melt-quenched amorphous Al$_{2}$O$_{3}$–MgO–SrO (34.2 mol% Al$_{2}$O$_{3}$, 56.4 mol% MgO, 9.4 mol% SrO) | ML-DFT-r2SCAN (remark: a learned potential made the glass) | predicted gap with tail states: 3.73 eV
La$_{2}$CuGa$_{3}$ (space group Pmm2, No. 25) | ML-DFT-r2SCAN | plasma frequency: 3.09 eV
tetragonal SrS$_{2}$(100)/orthorhombic AlGaN$_{2}$(100) [wurtzite (11-20)] heterostructure | ML-r2SCAN+rVV10 with HSE06 band edges | valence offset (film less substrate): 1.84 eV
NiAlIO$_{6}$ (space group P4$_{2}$nm, No. 102), temp. 300 K | ML-DFT-r2SCAN | isotopically pure lattice thermal conductivity: 22.4 W/(m K)
SrCuSbSe$_{3}$ (space group P2$_{1}$/m, No. 11) | ML-DFT-HSE06 | predicted band gap: 1.37 eV
FeAs2S4 (space group Pnma), (120) surface, from the bulk band edges | ML-DFT-r2SCAN | ionization energy: 5.06 eV
Ba$_{2}$SnAs$_{2}$ (space group P4/mbm, No. 127) | ML-DFT-HSE06 | predicted band gap: 0.00 eV
junction between Al$_{0.5}$Ga$_{0.5}$As$_{0.4375}$Sb$_{0.5625}$ and CdS, pseudomorphic on GaAs(110) | ML-HSE06 + SOC (remark: this method failed a lab check) | electron barrier from the first layer into the second: -0.65 eV